Calculated results with some random noise added

## α-Al2O3, oxygen–aluminum divacancy
approximate DFT-HSE06 results
remark: v_Al can rearrange into a lower defect
binding energy of the complex for V_{Al}³⁻ + V_{O}⁺ → (V_{Al}–V_{O})²⁻ (> 0 is attractive): 1.79 eV

## α-quartz O2Si, Li in an interstitial position paired with the Si vacancy
approximate DFT-HSE06 results
remark: the host may rearrange around v_Si–Li_i(+1)
binding energy of the complex for Fermi level at the valence band maximum (> 0 is attractive): 0.05 eV

## β-Ga2O3 (space group C2/m), Mg on Ga's site next to Zn on Ga's site
approximate DFT-HSE06 results
remark: the host may rearrange around Mg_Ga–Zn_Ga(+1)
binding energy of the complex for Mg_{Ga}⁰ + Zn_{Ga}⁺ → (Mg_{Ga}–Zn_{Ga})⁺ (> 0 is attractive): 0.23 eV

## c-In2O3, O vacancy paired with a N atom occupying an O lattice site
approximate DFT-HSE06 results
remark: the host may rearrange around N_O–v_O(+6); N_O–v_O(+6) may not be converged
binding energy of the complex for N_{O}⁴⁺ + V_{O}²⁺ → (N_{O}–V_{O})⁶⁺ (> 0 is attractive): -1.85 eV

## molybdenite (MoS2) (space group P6_3/mmc), Nb atom occupying a Mo lattice site paired with a Cl atom occupying a S lattice site
approximate DFT-HSE06 results
binding energy of the complex for Cl_{S}⁰ + Nb_{Mo}⁻ → (Cl_{S}–Nb_{Mo})⁻ (> 0 is attractive): 0.06 eV

## wurtzite OZn, N atom occupying an O lattice site paired with a Li atom occupying a Zn lattice site
approximate DFT-HSE06 results
remark: the host may rearrange around Li_Zn–N_O(+4); a level of Li_Zn(0) may be missing; Li_Zn probably holds its hole too weakly here; the host may rearrange around N_O(+3)
binding energy of the complex for Li_{Zn}⁰ + N_{O}³⁺ + h⁺ → (Li_{Zn}–N_{O})⁴⁺ (> 0 is attractive): 3.58 eV

## wurtzite AlN (space group P6_3mc), S atom occupying a N lattice site paired with a Ca atom occupying an Al lattice site
approximate DFT-HSE06 results
binding energy of the complex for Ca_{Al}⁰ + S_{N}⁺ → (Ca_{Al}–S_{N})⁺ (> 0 is attractive): 0.06 eV

## alpha-GaN, Si atom occupying a Ga lattice site paired with a Cd atom occupying a Ga lattice site
approximate DFT-HSE06 results
binding energy of the complex for Cd_{Ga}⁰ + Si_{Ga}⁺ → (Cd_{Ga}–Si_{Ga})⁺ (> 0 is attractive): -0.14 eV

## beta-N4Si3, O in an interstitial position paired with the Si vacancy
approximate DFT-HSE06 results
remark: v_Si–O_i(-4) may not be converged; v_Si–O_i can rearrange into a lower defect; v_Si can rearrange into a lower defect; the host may rearrange around O_i(-2)
binding energy of the complex for V_{Si}²⁻ + O_{i}²⁻ → (V_{Si}–O_{i})⁴⁻ (> 0 is attractive): -0.17 eV

## diamond cubic Si (space group Fd-3m), substitutional S paired with substitutional Al
approximate DFT-HSE06 results
binding energy of the complex for Fermi level in the middle of the gap (> 0 is attractive): 2.05 eV

## diamond-cubic Ge (space group Fd-3m), substitutional Sb paired with substitutional Sb
approximate DFT-HSE06 results
binding energy of the complex for Fermi level in the middle of the gap (> 0 is attractive): -0.63 eV

## zinc blende AsGa, Sn atom occupying a Ga lattice site paired with a S atom occupying an As lattice site
approximate DFT-HSE06 results
binding energy of the complex for S_{As}⁺ + Sn_{Ga}⁺ → (S_{As}–Sn_{Ga})²⁺ (> 0 is attractive): -0.47 eV